# Surrogate-model predictions for possibly hypothetical materials

Ta₁₆Mo₁₅Sb (Immm); ML-r²SCAN; bulk modulus: 238 GPa